These calculated values have been blurred a little, so none is exact.

For F in an interstitial position neighboring a substitutional C impurity at the O site (F_i–C_O) in alpha-quartz O2Si (P3_221, #154) (remark: C_O–F_i(+3) can rearrange into a lower defect; C_O–F_i(+3) may not be converged; C_O–F_i can rearrange into a lower defect; the host may rearrange around C_O–F_i(+3); F_i(+1) can rearrange into a lower defect; F_i can rearrange into a lower defect), approximate PBE0 gives the binding energy of the complex ((C_O-F_i)^{3+} from C_O^{2+} + F_i^{+}, energy cost of separating the pair) as about 4.4 eV.
In the approximate hybrid DFT (HSE06) description of substitutional Si neighboring substitutional S (Si_Ge–S_Ge) in α-Ge, the binding energy of the complex (EF = Ev + Eg/2, energy cost of separating the pair) is about 0.59 eV.
Applied to a substitutional Mn impurity at the Ga site neighboring a substitutional Al impurity at the Ga site (Mn_Ga–Al_Ga) in wurtzite GaN (P6_3mc, #186), approximate DFT (r2SCAN) gives the binding energy of the complex ((Al_Ga-Mn_Ga)^{+} from Al_Ga^{0} + Mn_Ga^{+}, energy cost of separating the pair) as about 0.3 eV.
The short answer is that the approximate PBE0 binding energy of the complex ((Sr_Hf-Y_Hf)^{0} from Sr_Hf^{+} + Y_Hf^{-}, energy cost of separating the pair) for Sr on Hf's site next to Y on Hf's site in monoclinic HfO2 (P21/c) (remark: the host may rearrange around Sr_Hf–Y_Hf(0); the host may rearrange around Sr_Hf(+1)) is about 0.74 eV.
